crystal, space group, system, method, remark, VBM depth below vacuum [eV]
(110) MnSnO4 surface, Cmcm, from the bulk band edges, ML-r²SCAN+U, -, 8.2
(010) Ba2ScSbO6 surface, P2_1/c, from the bulk band edges, ML-DFT (r2SCAN), -, 6.5
(010) SnGeTeSe surface, Pmn2_1, from the bulk band edges, ML-r²SCAN+rVV10, -, 4.4
Ag2ZnSnTe2Se2, C2, "(001) surface, from the bulk band edges", ML-hybrid DFT (HSE06), -, 5.5
(100) La2ZnS4 surface, P2_1/m, from the bulk band edges, ML-hybrid DFT (HSE06), -, 6.0
Be3SeS2, Fdd2, "(010) surface, from the bulk band edges", ML-hybrid DFT (HSE06), -, 6.7
Y3MnInS7, P63, "(20-21) surface, from the bulk band edges", ML-DFT (r2SCAN), -, 5.6
LuMoO3, P-1, "(1-11) surface, from the bulk band edges", ML-hybrid DFT (HSE06), -, 4.7
(021) KFePO4 surface, C2, from the bulk band edges, ML-DFT (r2SCAN), -, 4.3
RbSm3F10, Fm-3m, "(111) surface, from the bulk band edges", ML-hybrid DFT (HSE06), 4f levels left out, 9.8
(230) BaSnSb2S6 surface, Pmn2_1, from the bulk band edges, ML-DFT (r2SCAN), -, 5.4
(11-20) Li4SrSb2 surface, R-3m, from the bulk band edges, ML-DFT (r2SCAN), -, 3.7